Compound	Symmetry	Case	Theory	Remark	Result
N12H18ClIrO	P-1	-	ML-r2SCAN+rVV10	-	predicted VBM–CBM gap 2.75 eV
RuO2/4H-SiC	-	-	ML-r2SCAN with hybrid band edges	a learned potential made the glass; this method failed a lab check	electron barrier from 4H-SiC into RuO2 -0.34 eV
Hf2ScY2	P4/mbm	-	ML-r2SCAN	-	shear modulus 33.7 GPa
ordered LiCuSi0.6Ge0.4	P4/n	-	ML-r2SCAN, from the Fermi surface	-	mean plasma frequency 4.83 eV
ZnHo2BaO5	P-42c	-	ML-r2SCAN+rVV10	-	κL (avg., isotopically pure, 300 K, r2SCAN-BTE) 4.1 W/m-K
Cu2MoO4	Ibam	-	ML-r2SCAN+U, with HSE06's ε∞	-	static k value 8.6
AlTa2Na2	Immm	(3 1 0) surface	ML-r2SCAN	-	E_vac − EF 3.05 eV
amorphous SiNbMgOx (Si:Nb:Mg = 68:28:4)	-	-	ML-r2SCAN+rVV10	a learned potential made the glass	Young's modulus 60 GPa
Zr2Pd/InAlAs2 (110) metal-semiconductor junction	-	-	ML-r2SCAN with HSE06 band edges	this method failed a lab check	n-type SBH 0.37 eV
In0.5Al0.1875Ga0.3125Sb/Ga0.4375Al0.5625Sb on In0.625Al0.375Sb(001)	-	-	ML-HSE06 with spin–orbit coupling	this method failed a lab check	hole barrier from In0.5Al0.1875Ga0.3125Sb into Ga0.4375Al0.5625Sb 0.04 eV
ULi2Cs2Se4	C2/m	-	ML-r2SCAN+rVV10	-	average electron effective mass 8.1 m_e
PaKAs2	R-3m	-	ML-r2SCAN	-	compression modulus 43.2 GPa
scandium	P63/mmc	Si in dilute solid solution	ML-r2SCAN	-	E_sol relative to the pure solute element -1.39 eV
Pd4Ca3	R-3	-	ML-r2SCAN	-	E_form -0.65 eV/atom
SiGe (65.625% Ge)/SiGe (90.625% Ge), pseudomorphic on Si0.5Ge0.5(001)	-	-	ML-HSE06 with spin–orbit coupling	this method failed a lab check	hole barrier from Si0.34375Ge0.65625 into Si0.09375Ge0.90625 -0.27 eV
calcium metaborate	C2/c	(1 0 0) surface	ML-r2SCAN	-	ionization potential 6.32 eV
monolayer PtS2 on Ag(110)	-	-	ML-r2SCAN+rVV10	-	work of adhesion W_adh for rigid separation 0.93 J m-2
In3BiNa4S8	R-3m	-	ML-r2SCAN	-	compression modulus 53 GPa
Rh2AlO6	P42/mnm	-	ML-r2SCAN+U	-	shear modulus 115 GPa
ScMn4Fe3	Im-3m	neutral manganese vacancy, Mn-rich	ML-r2SCAN	-	E_f 1.29 eV
orthorhombic perovskite barium hafnium sulfide	-	interstitial hydrogen, in the growth environment that most promotes this defect	ML-r2SCAN with HSE06 band edges	further charges may be stable	midgap formation energy 0.74 eV
Ga2CuTa	P4/mmm	(1 1 1) surface	ML-r2SCAN	-	E_vac − EF 4.69 eV
Ti2CaO4	P21/c	fluorine on the oxygen site, in the growth environment that most promotes this defect	ML-r2SCAN with HSE06 band edges	further charges may be stable	midgap formation energy 0.72 eV
amorphous Zn63B37 oxynitride with 6% N	-	-	ML-r2SCAN	a learned potential made the glass	ε(0) 9.5